Compound & Theory & Remark & Predicted bandgap energy with band tails included [eV] \\
\hline
amorphous V53Si29Sr18 oxide & ML-HSE & a learned potential made the glass & 4.2 \\